Machine-learning estimates for materials that may not exist (not simulated directly):

We ran ML-DFT-r2SCAN on a crystalline TaZrC2/amorphous ZrO2 stack (remark: a learned potential made the glass) and found that its unrelaxed work of adhesion is 2.06 J/m2.

We ran ML-r2SCAN with HSE06's shift on amorphous Al2O3-HfO2-BaO (molar ratio 80.2:10.8:9) (remark: a learned potential made the glass; this method failed a lab check) and found that its predicted Tauc band gap is 5.85 eV.

When bilayer IrF4 is calculated with ML-r2SCAN+rVV10 (remark: this method failed a lab check), the separation energy per unit area is 0.288 J/m2.

We ran ML-DFT-r2SCAN on monoclinic Cr2Na2S4Se2Si in C2/m (temperature: 300 K) and found that its lattice thermal conductivity κ_pure of isotopically pure material is 3.8 W m-1 K-1.

When a S_Cu center in stannite Cu2S4SnZn is calculated with ML-DFT-HSE06 (remark: further charges may be stable), the charge-state transition level (+/0) referenced to the VBM is 0.55 eV.

When the Nb3B4(001) (Immm)/AlSb(100) (F-43m) interface is calculated with ML-r2SCAN+rVV10 (remark: this method failed a lab check), the work of separation per unit area is 2.86 J/m2.

When the Ga0.5625In0.4375P/InP heterojunction, (001) orientation, at the in-plane lattice constant of GaAs is calculated with ML-HSE06 + spin-orbit coupling (remark: this method failed a lab check), the valence-band offset (first layer minus the second layer) is -0.18 eV.

We ran ML-r2SCAN+rVV10 on monoclinic Ca2In6MgSe4Te8 in P2_1/c and found that its predicted bandgap is 1.44 eV.

We ran ML-DFT-r2SCAN on amorphous Sn54Ni37H9 at 2.411 g/cm³ (remark: a learned potential made the glass) and found that its total dielectric constant (electronic + ionic) is 20.1.

We ran ML-r2SCAN+rVV10 on TlYF6 in Cmcm and found that its bulk elastic modulus is 93 GPa.

When Fr vacancy in FrDySe2 in R-3m (in the growth that favours it most) is calculated with ML-r2SCAN with HSE06 band edges (remark: further charges may be stable), the formation energy with the Fermi level at midgap is -0.14 eV.

When monoclinic Ba3FeNb2O9 in C2/m is calculated with ML-DFT-HSE06, the high-frequency relative permittivity is 4.75.